# Neural-network predictions for real and hypothetical materials (not first-principles results)

crystal	method	remark	result
P4/nmm SnO(001) on P4/nmm NaMgAs(001)	ML-r2SCAN+rVV10 with HSE06 band edges	-	hole barrier from SnO into NaMgAs -0.3 eV
F-43m TbNiSb(110) on P63/mmc YSF(0001)	ML-r2SCAN+rVV10 with HSE06 band edges	4f levels left out	hole barrier from TbNiSb into YSF 2.8 eV
orthorhombic KO(111) on top of cubic Cu<sub>3</sub>VS<sub>4</sub>(100)	ML-r2SCAN+rVV10 with HSE06 band edges	-	hole barrier from KO into Cu<sub>3</sub>VS<sub>4</sub> 0.4 eV
InGaO3(0001) [P63/mmc]/Cs2PtCl6(111) [Fm-3m] stack	ML-r2SCAN+rVV10 with HSE06 band edges	-	hole barrier from InGaO<sub>3</sub> into Cs<sub>2</sub>PtCl<sub>6</sub> -0.2 eV
cubic BaF<sub>2</sub>(110) on top of orthorhombic Bi<sub>2</sub>S<sub>3</sub>(100)	ML-r2SCAN+rVV10 with HSE06 band edges	-	hole barrier from BaF<sub>2</sub> into Bi<sub>2</sub>S<sub>3</sub> -3.2 eV
monoclinic Y<sub>2</sub>GeO<sub>5</sub>(20-1) on top of MgS(110) (F-43m)	ML-r2SCAN+rVV10 with HSE06 band edges	-	hole barrier from Y<sub>2</sub>GeO<sub>5</sub> into MgS -1.1 eV
P42/m PdS(110) on P3221 SiO2(01-11)	ML-r2SCAN+rVV10 with HSE06 band edges	-	hole barrier from PdS into SiO<sub>2</sub> 2.6 eV
cubic PbTe(100) on top of hexagonal MoS<sub>2</sub>(0001)	ML-r2SCAN+rVV10 with HSE06 band edges	-	hole barrier from PbTe into MoS<sub>2</sub> 0.8 eV
monoclinic CaGa<sub>4</sub>O<sub>7</sub>(20-1) on top of cubic ZrCoBi(110)	ML-r2SCAN+rVV10 with HSE06 band edges	-	hole barrier from CaGa<sub>4</sub>O<sub>7</sub> into ZrCoBi -3.2 eV
tetragonal CdZnTe<sub>2</sub>(100) [zincblende (110)] on top of orthorhombic Sb<sub>2</sub>S<sub>3</sub>(100)	ML-r2SCAN+rVV10 with HSE06 band edges	-	hole barrier from CdZnTe<sub>2</sub> into Sb<sub>2</sub>S<sub>3</sub> 0.7 eV
Fm-3m MgO(100) on Pmc21 AlGaN2(010) [wurtzite (10-10)], fit 2	ML-r2SCAN+rVV10 with HSE06 band edges	-	hole barrier from MgO into AlGaN<sub>2</sub> -0.9 eV
tetragonal ZrSiO<sub>4</sub>(110) on top of trigonal CaMg<sub>2</sub>As<sub>2</sub>(10-11)	ML-r2SCAN+rVV10 with HSE06 band edges	-	hole barrier from ZrSiO<sub>4</sub> into CaMg<sub>2</sub>As<sub>2</sub> -5.0 eV
rhombohedral GeTe(11-20) on top of cubic SrTiO<sub>3</sub>(100), fit 2	ML-r2SCAN+rVV10 with HSE06 band edges	-	hole barrier from GeTe into SrTiO<sub>3</sub> 2.8 eV
tetragonal La<sub>2</sub>Pd<sub>2</sub>O<sub>5</sub>(110) on top of orthorhombic InGaN<sub>2</sub>(010) [wurtzite (10-10)]	ML-r2SCAN+rVV10 with HSE06 band edges	-	hole barrier from La<sub>2</sub>Pd<sub>2</sub>O<sub>5</sub> into InGaN<sub>2</sub> -0.4 eV
tetragonal MgGeAs<sub>2</sub>(100) on top of tetragonal TbPO<sub>4</sub>(110)	ML-r2SCAN+rVV10 with HSE06 band edges	4f levels left out	hole barrier from MgGeAs<sub>2</sub> into TbPO<sub>4</sub> 4.5 eV
tetragonal TlInSe<sub>2</sub>(110) on top of cubic ZnTe(110)	ML-r2SCAN+rVV10 with HSE06 band edges	-	hole barrier from TlInSe<sub>2</sub> into ZnTe 0.1 eV
tetragonal WO<sub>3</sub>(001) on top of tetragonal AlInP<sub>2</sub>(100) [zincblende (110)]	ML-r2SCAN+rVV10 with HSE06 band edges	-	hole barrier from WO<sub>3</sub> into AlInP<sub>2</sub> -2.1 eV
tetragonal InGaSb<sub>2</sub>(100) [zincblende (110)] on top of cubic InSb(111)A	ML-r2SCAN+rVV10 with HSE06 band edges	-	hole barrier from InGaSb<sub>2</sub> into InSb 0.1 eV
C2/m Al2O3(100) on I-42d CuInTe2(110)	ML-r2SCAN+rVV10 with HSE06 band edges	-	hole barrier from Al<sub>2</sub>O<sub>3</sub> into CuInTe<sub>2</sub> -3.0 eV
trigonal Ag<sub>2</sub>BaS<sub>2</sub>(10-11) on top of orthorhombic AgCd<sub>2</sub>GaS<sub>4</sub>(110)	ML-r2SCAN+rVV10 with HSE06 band edges	-	hole barrier from Ag<sub>2</sub>BaS<sub>2</sub> into AgCd<sub>2</sub>GaS<sub>4</sub> 0.5 eV
I4/mmm Na4OI2(001) on R-3m RbSmSe2(10-14)	ML-r2SCAN+rVV10 with HSE06 band edges	4f levels left out	hole barrier from Na<sub>4</sub>OI<sub>2</sub> into RbSmSe<sub>2</sub> -0.4 eV
Cmc21 BaMgF4(010) on I-42d CuInSe2(110), fit 2	ML-r2SCAN+rVV10 with HSE06 band edges	-	hole barrier from BaMgF<sub>4</sub> into CuInSe<sub>2</sub> -5.4 eV
hexagonal MoSe<sub>2</sub>(0001) on top of cubic AlAs(110)	ML-r2SCAN+rVV10 with HSE06 band edges	-	hole barrier from MoSe<sub>2</sub> into AlAs 0.4 eV
tetragonal SnO<sub>2</sub>(110) on top of cubic Cu<sub>3</sub>VSe<sub>4</sub>(110)	ML-r2SCAN+rVV10 with HSE06 band edges	-	hole barrier from SnO<sub>2</sub> into Cu<sub>3</sub>VSe<sub>4</sub> -2.7 eV
SiC(111)B (F-43m) on top of trigonal SrZn<sub>2</sub>P<sub>2</sub>(0001)	ML-r2SCAN+rVV10 with HSE06 band edges	-	hole barrier from SiC into SrZn<sub>2</sub>P<sub>2</sub> -0.8 eV
P4mm BaTiO3(100) on P42/mnm MgF2(110)	ML-r2SCAN+rVV10 with HSE06 band edges	-	hole barrier from BaTiO<sub>3</sub> into MgF<sub>2</sub> 3.5 eV
cubic CaSe(100) on top of orthorhombic BiF<sub>3</sub>(101)	ML-r2SCAN+rVV10 with HSE06 band edges	-	hole barrier from CaSe into BiF<sub>3</sub> 3.7 eV
rhombohedral KLaS<sub>2</sub>(10-14) on top of rhombohedral NaInSe<sub>2</sub>(10-14)	ML-r2SCAN+rVV10 with HSE06 band edges	-	hole barrier from KLaS<sub>2</sub> into NaInSe<sub>2</sub> -0.5 eV
Fm-3m KF(100) on C2/c LuNbO4(010)	ML-r2SCAN+rVV10 with HSE06 band edges	-	hole barrier from KF into LuNbO<sub>4</sub> -1.6 eV
tetragonal Mg<sub>2</sub>NF(001) on top of tetragonal HfO<sub>2</sub>(101)	ML-r2SCAN+rVV10 with HSE06 band edges	-	hole barrier from Mg<sub>2</sub>NF into HfO<sub>2</sub> 2.2 eV
tetragonal AgAuF<sub>4</sub>(100) on top of cubic BeTe(110)	ML-r2SCAN+rVV10 with HSE06 band edges	-	hole barrier from AgAuF<sub>4</sub> into BeTe -1.5 eV
rhombohedral B<sub>6</sub>As(01-12) on top of orthorhombic RuP<sub>2</sub>(101)	ML-r2SCAN+rVV10 with HSE06 band edges	-	hole barrier from B<sub>6</sub>As into RuP<sub>2</sub> -1.2 eV